Rough figures, taken from calculations and perturbed at random

{"compound": "zinc-blende InP", "system": "substitutional C on the P site with one P atom in place of a host In atom as its nearest neighbour", "method": "approximate HSE06", "equilibrium binding energy at the valence band's top [eV]": 1.1}
{"compound": "alpha-Al2O3", "system": "substitutional Ca on the Al sublattice next to interstitial Cu", "method": "approximate HSE06", "remark": "Ca_Al–Cu_i(+3) may not be converged", "complex binding energy for total charge +3 [eV]": 0.28}
{"compound": "α-quartz SiO2", "space_group": "P3221", "system": "nearest-neighbour configuration of a vacancy left by a missing O atom and a vacancy left by a missing O atom", "method": "approximate HSE06", "binding energy (positive if they attract) (between neutral defects) [eV]": 0.21}
{"compound": "bixbyite In2O3", "system": "nearest-neighbor pair of Mg replacing an In atom and F in place of one O atom", "method": "approximate HSE06", "binding energy of the neutral pair [eV]": 2.43}
{"compound": "HfZrO4", "space_group": "Pc", "system": "one Y atom in place of a host Zr atom paired with substitutional Mg on the Hf site at nearest-neighbour distance, an ordered alloy", "method": "approximate HSE06", "remark": "the host may rearrange around Mg_Hf–Y_Zr(+1); the host may rearrange around Mg_Hf(+1); a lower state of Mg_Hf(+1) may be missing", "fixed-charge binding energy (q = +1) [eV]": 0.63}
{"compound": "hexagonal GaN", "system": "substitutional Si on the Ga sublattice next to a Zn atom occupying a Ga site", "method": "approximate HSE06", "binding energy with the Fermi level at the conduction band's bottom [eV]": 0.6}
{"compound": "silicon", "system": "V_Si defect and substitutional Au on the Si site on neighbouring sites", "method": "approximate HSE06", "remark": "the host may rearrange around v_Si(-2)", "binding energy at E_F = the conduction band's bottom [eV]": 2.89}
{"compound": "monoclinic HfO2", "system": "single F atom replacing O adjacent to the Sc_Hf substitutional defect", "method": "approximate HSE06", "binding energy (positive if they attract) (F_O(0) + Sc_Hf(-1) → F_O–Sc_Hf(-1)) [eV]": 0.47}
{"compound": "zinc-blende GaP", "system": "complex of nitrogen at a phosphorus site and silicon replacing a gallium atom", "method": "approximate HSE06", "complex binding energy with E_F at the conduction band's bottom [eV]": 0.75}
{"compound": "cubic Y2O3", "system": "vacant O site beside an O vacancy", "method": "approximate HSE06", "binding energy with pair and constituents neutral [eV]": 0.15}
{"compound": "monoclinic ZrO2", "space_group": "P21/c", "system": "Ge-on-Zr substitution with substitutional N on the O site as its nearest neighbour", "method": "approximate HSE06", "remark": "the host may rearrange around Ge_Zr–N_O(+7); Ge_Zr–N_O(+7) may not be converged", "binding energy with the Fermi level at the host's own trapped hole's level [eV]": 1.55}
{"compound": "ZB GaAs", "system": "V_Ga vacancy beside indium at a gallium site", "method": "approximate HSE06", "remark": "In_Ga–v_Ga can rearrange into a lower defect; v_Ga can rearrange into a lower defect", "binding energy of the complex formed via In_Ga(0) + v_Ga(-2) → In_Ga–v_Ga(-2) [eV]": -0.08}
{"compound": "rutile SnO2", "system": "Ga at a site normally held by Sn next to the Al_Sn substitutional defect", "method": "approximate HSE06", "remark": "the host may rearrange around Al_Sn–Ga_Sn(0)", "neutral binding energy [eV]": 1.1}
{"compound": "CuAu-I ordered InGaAs2", "space_group": "P-4m2", "system": "S on As's site next to a vacancy of Ga, an ordered alloy", "method": "approximate HSE06", "remark": "v_Ga can rearrange into a lower defect", "binding energy associated with S_As(+1) + v_Ga(-3) → S_As–v_Ga(-2) [eV]": 1.26}
{"compound": "2H-WSe2", "space_group": "P63/mmc", "system": "1NN complex of the O_Se substitutional defect with Cl occupying one Se site", "method": "approximate HSE06", "binding energy (positive if they attract) (Cl_Se(0) + O_Se(0) → Cl_Se–O_Se(0)) [eV]": 0.52}
{"compound": "rhombohedral perovskite LaAlO3", "system": "F on O's site next to a vacancy of Al", "method": "approximate HSE06", "association energy for F_O(+1) + v_Al(-3) → F_O–v_Al(-2) [eV]": 0.96}
{"compound": "quartz-type GeO2", "system": "P_Ge substitutional defect adjacent to P on the Ge sublattice", "method": "approximate HSE06", "remark": "the host may rearrange around P_Ge–P_Ge(0)", "charge-neutral pair binding energy [eV]": 1.2}
{"compound": "4H-SiC", "space_group": "P63mc", "system": "As at a site normally held by Si with an extra H atom between lattice sites as its nearest neighbour", "method": "approximate HSE06", "binding energy when E_F lies at mid-gap [eV]": 0}
{"compound": "zinc-blende AlAs", "system": "H_i-H_i pair", "method": "approximate HSE06", "neutral complex dissociation energy [eV]": 3.48}
{"compound": "InGaZnO4", "space_group": "P2/m", "system": "vacancy on the indium site beside aluminum at a zinc site, an ordered alloy", "method": "approximate HSE06", "remark": "Al_Zn–v_In(+1) can rearrange into a lower defect; the host may rearrange around Al_Zn–v_In(+1); Al_Zn–v_In can rearrange into a lower defect; the host may rearrange around v_In(0)", "defect-pair binding energy for Al_Zn(+1) + v_In(0) → Al_Zn–v_In(+1) [eV]": 0.61}
{"compound": "MgO", "space_group": "Fm-3m", "system": "F on O's site next to Ti on Mg's site", "method": "approximate HSE06", "binding energy (positive if they attract) (F_O(+1) + Ti_Mg(+1) → F_O–Ti_Mg(+2)) [eV]": -0.83}
{"compound": "β-Ga2O3", "system": "Mg_Ga-H_i complex", "method": "approximate HSE06", "binding energy in the neutral charge state [eV]": 3.71}
{"compound": "h-BN", "space_group": "P63/mmc", "system": "1NN complex of one H atom in an interstitial position with the Be-on-B substitution", "method": "approximate HSE06", "charge-conserving binding energy for Be_B(-1) + H_i(+1) → Be_B–H_i(0) [eV]": 2.28}
{"compound": "wurtzite AlN", "system": "Y at a site normally held by Al next to a vacant Al site", "method": "approximate HSE06", "remark": "Y_Al–v_Al can rearrange into a lower defect; v_Al can rearrange into a lower defect", "binding energy evaluated at mid-gap [eV]": 0.54}